{"formula": "SnEuF₇", "sg": "P2₁", "case": "T/K = 300", "xc": "ML-r²SCAN", "phononic part of the thermal conductivity [W m⁻¹ K⁻¹]": 0.93}
{"formula": "PtFeNb₂Sb₂", "sg": "I-42d", "case": "T/K = 300", "xc": "ML-r²SCAN", "phononic part of the thermal conductivity [W m⁻¹ K⁻¹]": 11.5}
{"formula": "InZrCo3O8", "sg": "R-3m", "case": "at 300 K", "xc": "ML-r2SCAN+U", "phononic part of the thermal conductivity [W m⁻¹ K⁻¹]": 20.8}
{"formula": "Li₂KSbS₄", "sg": "I-42m", "case": "T/K = 300", "xc": "ML-r²SCAN", "phononic part of the thermal conductivity [W m⁻¹ K⁻¹]": 1.83}
{"formula": "Ca₃Mn₂FeC₆O₁₈", "sg": "P-1", "case": "T/K = 300", "xc": "ML-r2SCAN+U", "phononic part of the thermal conductivity [W m⁻¹ K⁻¹]": 2.96}
{"formula": "La₂TeSeS", "sg": "Ibam", "case": "T/K = 300", "xc": "ML-r2SCAN+rVV10", "phononic part of the thermal conductivity [W m⁻¹ K⁻¹]": 2.55}
{"formula": "ThRbCsF₆", "sg": "Cm", "case": "T/K = 300", "xc": "ML-r²SCAN", "phononic part of the thermal conductivity [W m⁻¹ K⁻¹]": 0.98}
{"formula": "sodium cobalt oxide", "sg": "C2/m", "case": "T/K = 300", "xc": "ML-r2SCAN+U", "phononic part of the thermal conductivity [W m⁻¹ K⁻¹]": 37}
{"formula": "Ca3CdS4", "sg": "P-43m", "case": "at 300 K", "xc": "ML-r2SCAN+rVV10", "phononic part of the thermal conductivity [W m⁻¹ K⁻¹]": 6.0}
{"formula": "Ba2HfSe4", "sg": "P21/m", "case": "at 300 K", "xc": "ML-r2SCAN+rVV10", "phononic part of the thermal conductivity [W m⁻¹ K⁻¹]": 0.63}
{"formula": "Ga₆Ba₄O₁₂Te", "sg": "I-43m", "case": "T/K = 300", "xc": "ML-r²SCAN", "phononic part of the thermal conductivity [W m⁻¹ K⁻¹]": 1.23}
{"formula": "zinc chloride", "sg": "Pa-3", "case": "T/K = 300", "xc": "ML-r²SCAN", "phononic part of the thermal conductivity [W m⁻¹ K⁻¹]": 1.09}